Approximate values from a learned model:

Ag1 Ba2 Sb2 (space group C2/m) by ML-r²SCAN+rVV10 → estimated band gap 0.00 eV
Ca5 Ge2 N6 (space group C2/m), Ca–Ge antisite pair, charge: 0 by ML-DFT (r2SCAN) → energy to exchange two nearby atoms 3.71 eV
K2 Np1 O12 W3 (space group R-3m) by ML-DFT (r2SCAN) → hole mass 5.9 m_e
interface of AlP₁₋ₓSbₓ (x = 0.5625) with InₓGa₁₋ₓAs (x = 0.5625) on InAs₀.₂₅P₀.₇₅(001) by ML-HSE06 with spin–orbit coupling (remark: this method failed a lab check) → electron barrier from the first layer into the second -0.72 eV